Machine-learning estimates, not calculations

{"formula": "Pm-3n V3Sb(111) on Im-3m W(110)", "xc": "ML-r²SCAN+rVV10", "separation work [J/m²]": 4.7}
{"formula": "film of indium monotelluride (100) on holmium(10-11)", "xc": "ML-r²SCAN+rVV10", "separation work [J/m²]": 2.1}
{"formula": "P63/mmc PtSb(10-11) on P63/mmc Mo2GaC(10-10)", "xc": "ML-r²SCAN+rVV10", "separation work [J/m²]": 1.8}
{"formula": "film of scandium monoselenide (100) on indium(001)", "xc": "ML-r²SCAN+rVV10", "separation work [J/m²]": 0.8}
{"formula": "Pna21 BiInO3(110) on P21/c NdS2(100)", "xc": "ML-r²SCAN+rVV10", "separation work [J/m²]": 0.9}
{"formula": "film of YIr2(110) on cubic carbon(110)", "xc": "ML-r²SCAN+rVV10", "remark": "this method failed a lab check: work of separation", "separation work [J/m²]": 4.3}
{"formula": "film of diplatinum silicide (100) on dinickel boride (101)", "xc": "ML-r²SCAN+rVV10", "separation work [J/m²]": 3.7}
{"formula": "film of Pm(0001) on Cu3Sn(100)", "xc": "ML-r²SCAN+rVV10", "separation work [J/m²]": 2.6}
{"formula": "film of digallium pentatelluride (101) on rubidium calcium fluoride (110)", "xc": "ML-r²SCAN+rVV10", "separation work [J/m²]": 0.6}
{"formula": "film of SrPd2(111) on manganese(II) fluoride (100)", "xc": "ML-r²SCAN+rVV10", "remark": "this method failed a lab check: work of separation", "separation work [J/m²]": 1.2}
{"formula": "film of HoTl(110) on hexagonal gallium nitride (11-20)", "xc": "ML-r²SCAN+rVV10", "remark": "this method failed a lab check: work of separation", "separation work [J/m²]": 1.9}
{"formula": "film of hexagonal lanthanum(0001) on strontium tungstate (001)", "xc": "ML-r²SCAN+rVV10", "remark": "this method failed a lab check: work of separation", "separation work [J/m²]": 1.2}
{"formula": "film of hafnium(0001) on PtCoO2(0001)", "xc": "ML-r²SCAN+rVV10", "separation work [J/m²]": 7.5}
{"formula": "film of BaPd(010) on scandium phosphate (110)", "xc": "ML-r²SCAN+rVV10", "remark": "this method failed a lab check: work of separation", "separation work [J/m²]": 0.7}
{"formula": "film of aluminum(100) on silver(110)", "xc": "ML-r²SCAN+rVV10", "separation work [J/m²]": 2}
{"formula": "film of potassium(100) on cesium(100)", "xc": "ML-r²SCAN+rVV10", "separation work [J/m²]": 0.2}